ML-DFT-r2SCAN predicts that AcP5O14 (P21/c, #14) has an electron band mass of 0.5 m_e. ML-r²SCAN+rVV10 predicts that C12H12CdN4O5S (P-1, #2) has an electron band mass of 8 m_e. ML-r²SCAN+U predicts that Na9ZrP5O19 (P-1, #2) has an electron band mass of 7 m_e. ML-r²SCAN+U predicts that the dysprosium molybdenum oxide Dy5Mo2O12 (C2, #5) has an electron band mass of 4 m_e. ML-DFT-r2SCAN predicts that Mg2BeZn2CuO6 (P6322, #182) has an electron band mass of 3 m_e. ML-r²SCAN+rVV10 predicts that B22Te6H24CN (P-1, #2) has an electron band mass of 2.2 m_e. ML-DFT-r2SCAN predicts that PuBiPNO3 (P-1, #2) has an electron band mass of 3 m_e. ML-r²SCAN+rVV10 gives KCrGeSe3 (P21/m) an electron band mass of 1.1 m_e.